| crystal | symmetry | method | daylight transmission at 10 nm thickness [%] |
|---|---|---|---|
| Ca2CuIn | I4/mcm | ML-DFT (r2SCAN) | 44.7 |
| Sc2Nb3VN6 | #193 | ML-DFT (r2SCAN) | 25.5 |
| RbYbMgGeC9 | #129 | ML-DFT (r2SCAN) | 89 |
| Hf8Nb3Ga6Rh3 | #55 | ML-DFT (r2SCAN) | 20.2 |
| LaNiBi2 | Cmmm | ML-DFT (r2SCAN) | 28.8 |
| La11Mg3CoPt7Au14 | P4/mmm | ML-DFT (r2SCAN) | 34.5 |
| Ca2LaSn6 | #191 | ML-DFT (r2SCAN) | 22.7 |
| Y2HfIr4Ga3 | #2 | ML-DFT (r2SCAN) | 25.6 |
| Na5Ru19P12 | P4mm | ML-DFT (r2SCAN) | 28.3 |
| Ba2PdPt4Sn3 | P-4m2 | ML-DFT (r2SCAN) | 33.6 |
| BaCa3Pd | #221 | ML-DFT (r2SCAN) | 48.9 |
| Cu3CrSe4 | #215 | ML-DFT (r2SCAN) | 47.3 |